Machine-learning estimates for real and hypothetical materials (not simulated directly).

[ML-r²SCAN] TiNbZn14 (space group P4/mmm, No. 123): unscreened plasma frequency = 3.98 eV
[ML-r²SCAN] Ni7Cd4Zn (space group P-1): unscreened plasma frequency = 4.01 eV
[ML-r²SCAN] Li2BiSbS4 (space group P2_1/m, No. 11), (3 0 -1) facet: specific surface energy = 0.28 J/m2
[ML-r2SCAN+rVV10] Sn(100) on HfC(110) (rock salt structure) (remark: this method failed a lab check): work of separation = 2.75 J/m2
[ML-r²SCAN] crystalline V3Pd gate on amorphous hafnium silicate, with 2 interfacial O atoms per nm² (remark: a learned potential made the glass): unrelaxed work of separation = 2.08 J/m2
[ML-r2SCAN+rVV10] CaMgTeSe (space group P63mc): predicted energy band gap = 2.39 eV
[ML-DD-RSH-CAM] Zn2SSe (space group P3m1), S on Zn's site (remark: further charges may be stable): (0/-) acceptor level above the valence band = 2.00 eV
[ML-r²SCAN] Mg3Ir gate on amorphous hafnium oxide (remark: a learned potential made the glass; this method failed a lab check): effective gate work function φ_m,eff = 3.31 eV
[ML-r²SCAN] Li2Mg4(O2)5 (space group P-1), (001) surface: VBM depth below vacuum = 5.20 eV
[ML-r²SCAN] Li3Mg3IO5F9 (space group Cmmm): electronic part of the relative permittivity at the r²SCAN level = 2.60
[ML-r²SCAN] IrPdP (space group Imma, No. 74), (1 1 0) facet: specific surface energy = 1.44 J/m2
[ML-r²SCAN] Y3AuAl3 (space group Cmcm, No. 63), (1 3 0) facet: E_ads of CH3 (r2SCAN) = -0.22 eV
[ML-r2SCAN+rVV10] Ba3Mo2O7 (space group P6_3, No. 173) (remark: without LO-TO splitting): maximum zone-center phonon frequency (no LO-TO splitting) = 719 cm^-1
[ML-r²SCAN] amorphous SiO2/HfO2 stack with an oxide layer whose cations are 75% barium and 25% germanium (remark: a learned potential made the glass; this method failed a lab check; the HfO2 is largely crystalline): ΔV_th = -1.127 V
[ML-r2SCAN+rVV10] scandium trialuminide (111) on calcium fluoride (110) (fluorite structure) (remark: this method failed a lab check): work of separation = 0.57 J/m2
[ML-HSE] RbAgO (space group I4/mmm, No. 139), (1 1 0) facet, from the bulk band edges: VBM depth below vacuum = 4.09 eV
[ML-r²SCAN] YZr2TlF14 (space group P-1, No. 2): modulus of elasticity in shear = 26.1 GPa
[ML-r²SCAN] Hf4Y2In5 (space group P2/m, No. 10): unscreened plasma frequency = 2.62 eV
[ML-r²SCAN] Sr2MgGe2Ru3 (space group P6_3/mmc, No. 194), (10-10) facet: specific surface energy = 1.03 J/m2
[ML-r²SCAN] Si3(BO3)4 (space group I-43d, No. 220), temperature: 300: lattice contribution to the thermal conductivity at 300 K (directional average, single isotope per element, r2SCAN + BTE) = 1.23 W m⁻¹ K⁻¹
[ML-r²SCAN] Hf3Rh5 contact on silicon(110): interfacial energy γ = 0.04 J/m2
[ML-r2SCAN+rVV10] Ca2GeS4 (space group P2_1/m, No. 11): average electron effective mass = 0.74 m0
[ML-r2SCAN+rVV10] HgGe2BiSe4 (space group P4/mmm, No. 123): modulus of elasticity in shear = 19.1 GPa
[ML-r2SCAN+rVV10] C4H5CoN9 (space group P21/c) (remark: without LO-TO splitting): maximum zone-center phonon frequency (no LO-TO splitting) = 3242 cm^-1